Lu2NiO4 [P4/ncc], O migration by the interstitial mechanism, charge: -2, path: the easiest; ML-r2SCAN on a learned potential's paths; E<sub>mig</sub>: 0.89 eV
VSi<sub>2</sub>Pt<sub>2</sub>O<sub>10</sub> [P3], (10-12) surface; ML-RPBE; E<sub>ad</sub> of C using RPBE: 2.87 eV
Zn<sub>2</sub>NiF<sub>6</sub> [C2/m]; ML-HSE06; ε<sub>∞</sub>: 2.32
amorphous aluminum silicon titanium oxide (Si/(Al+Si+Ti) = 0.41, Ti/(Al+Si+Ti) = 0.13); an ML model of a learned potential; density: 2.60 g/cm³
Hf<sub>2</sub>PTe<sub>2</sub> bilayer; ML-r2SCAN+rVV10 (remark: this method failed a lab check); work of adhesion (W<sub>ad</sub>): 0.355 J m-2
Na<sub>10</sub>Cr<sub>5</sub>Te<sub>6</sub>Se<sub>4</sub>O<sub>50</sub> [C2/m], (201) surface, from the bulk band edges; ML-HSE06; ionization energy: 7.74 eV
HgRhF<sub>6</sub> [R-3]; ML-HSE06; ε<sub>∞</sub>: 3.05
Pa2Sc6C7 [Fm-3m], (110) surface; ML-r²SCAN; H adsorption energy (r2SCAN): -1.40 eV
W<sub>3</sub>Cr<sub>2</sub>Bi<sub>2</sub> [P6<sub>3</sub>/mmc], (0001) surface; ML-r²SCAN; γ<sub>surf</sub>: 0.08 J m-2
LaVF5 [C2/c], La and V on each other's sites, charge: 0; ML-r2SCAN+U; formation energy of a close antisite pair: 2.19 eV
SSe [R3m], neutral S vacancy, S-rich; ML-r2SCAN+rVV10; defect formation energy: 0.63 eV
Y<sub>2</sub>PdIn<sub>8</sub> [P3m1]; ML-r²SCAN; estimated band gap: 0.00 eV
Tb<sub>6</sub>BiSbS<sub>9</sub>O<sub>3</sub> [Pnma]; ML-r²SCAN; electron effective mass m*: 1.07 m_e
HgZnSe2 [I-42d]; ML-HSE06; ε<sub>∞</sub>: 7.79
rhombohedral PdCoO<sub>2</sub>(01-12)/orthorhombic PtS<sub>2</sub>(001) junction; ML-r2SCAN+rVV10 (remark: this method failed a lab check); ideal work of separation (W<sub>sep</sub>): 0.72 J m-2
amorphous yttrium silicon niobium oxide (Si/(Y+Si+Nb) = 0.23, Nb/(Y+Si+Nb) = 0.16); ML-r2SCAN with HSE06's shift (remark: a learned potential made the glass; this method failed a lab check); estimated Tauc gap: 4.71 eV
Ti<sub>3</sub>Fe<sub>18</sub>Co<sub>3</sub>Hg<sub>5</sub>Se [Cmm2], (201) surface; ML-r²SCAN; H adsorption energy (r2SCAN): -0.70 eV
ScNiIr<sub>2</sub> [P4/mmm], (111) surface; ML-r²SCAN; workfunction: 4.39 eV
TiAl(101)/HfSiO<sub>4</sub>(101) (zircon structure); ML-r2SCAN+rVV10 (remark: this method failed a lab check); separation work: 1.59 J m-2
amorphous Ta40Bi33Pb16Al11 oxide; ML-r2SCAN+rVV10 (remark: a learned potential made the glass); modulus of elasticity: 60 GPa
Ba<sub>3</sub>SrTa<sub>2</sub>O<sub>9</sub> [P6<sub>3</sub>/mmc], vacancy-mediated Ba self-diffusion, ion charge: 2, path: the easiest; ML-r2SCAN on a learned potential's paths; E<sub>mig</sub>: 2.02 eV
Pd(111)/Y<sub>2</sub>Si<sub>2</sub>O<sub>7</sub>(110) (thortveitite structure); ML-r2SCAN+rVV10 with HSE06 band edges; barrier height Φ<sub>Bn</sub>: 3.15 eV
Re(0001)/B-terminated Mo<sub>2</sub>B(001) (CuAl2 structure); ML-r2SCAN+rVV10 (remark: this method failed a lab check); separation work: 5.27 J m-2
Ti5NbCu2 [I4/mmm]; ML-r²SCAN; estimated band gap: 0.00 eV